Approximate values: calculated results with some random noise added.

Applied to a crystalline Be gate electrode on ZrO$_2$, with 2 O/nm² at the interface (remark: a learned potential made the glass), approximate r²SCAN gives the unrelaxed work of separation as 2.97 J/m².
For a system consisting of the β-(Al$_{0.625}$Ga$_{0.375}$)$_2$O$_3$/β-AlGaO$_3$ interface, coherently strained to (010)-oriented β-Al$_{1.25}$Ga$_{0.75}$O$_3$ (remark: this method failed a lab check: barrier for holes), the approximate dielectric-dependent hybrid + spin-orbit coupling hole barrier from the first layer into the second is about -0.3 eV.
We report the approximate r2SCAN+rVV10 with HSE06 band edges hole barrier from the lower sheet into the upper for a ZrSSe/HfS$_2$ van der Waals heterostructure (remark: this method failed a lab check: barrier for holes) as -0.84 eV.
We consider Be in place of Ge or Si at the interface of Si0.5Ge0.5 on Si(111) (1.95×10¹⁴ per cm²) (remark: the alloy is an ordered stand-in), for which the approximate r²SCAN energy relative to the main interface site (in place of Si, in the interior of Si0.5Ge0.5) is about -0.05 eV.
Applied to Ag(111) on a Sn-terminated Ti$_2$SnC(0001) substrate, approximate r2SCAN+rVV10 gives the work of separation as 1.68 J/m².
[approximate r²SCAN] The segregation energy (from the interior of Al0.25Ga0.75N) for In substituting for Al or Ga at the Al$_{0.25}$Ga$_{0.75}$N/GaN(0001) interface (2.85×10¹⁴ cm⁻²) is 0.10 eV.
Density functional theory with approximate HSE puts the binding energy (positive if they attract) (Fermi level at the valence band's top) for an As–O defect pair (As$_{\mathrm{Ge}}$–O$_{\mathrm{i}}$) in diamond-cubic germanium (Fd-3m) at about 0.1 eV.
[approximate r²SCAN] The lowest energy found relative to the nearest pair (charge -1, 3.61 Å apart) for a Mg–P defect pair (Mg$_{\mathrm{Si}}$–P$_{\mathrm{C}}$) in 4H-silicon carbide is 0.12 eV.
With exchange and correlation described by approximate r²SCAN, the energy relative to the main interface site (in place of N, in the interior of In0.25Ga0.75N) for substitutional Se on the N site at the In$_{0.25}$Ga$_{0.75}$N/GaN(0001) interface (2.85×10¹⁴ cm⁻²) is about 0.12 eV.
Estimated valence offset (film less substrate) for the triclinic HfZrO$_4$(001) [baddeleyite (001)]/rhombohedral CaCO$_3$(10-14) heterointerface (approximate r2SCAN+rVV10 with HSE06 band edges): about 0.10 eV.
Within approximate r²SCAN, the migration barrier (within the (0 0 1) plane) for migration of the Zn interstitial in hexagonal tungsten disulfide (P6$_3$/mmc, bulk 2H, neutral charge state) comes to about 0.76 eV.
We consider η′-Cu$_6$Sn$_5$(001)/rhombohedral GeTe(11-20) (remark: this method failed a lab check: work of separation), for which the approximate r2SCAN+rVV10 work of separation is about 0.7 J/m².
Within approximate r2SCAN (Ansatz, relaxing), the segregation energy per defect for a Σ5 twist (100) grain boundary in Cu with S in hole 1 and S for its tight atom comes to about -0.42 eV.
The lowest energy found relative to the nearest pair (charge -1, 3.85 Å apart) that approximate r²SCAN assigns to a Ca–Y defect pair (Ca$_{\mathrm{Al}}$–Y$_{\mathrm{Al}}$) in corundum (alumina) is about 0.28 eV.
